| Crystal | Symmetry | Theory | Reflectance at 650 nm [%] |
|---|---|---|---|
| Mg₃Rh₂PtZn₃ | P6̄2m | ML-DFT-r2SCAN | 57.7 |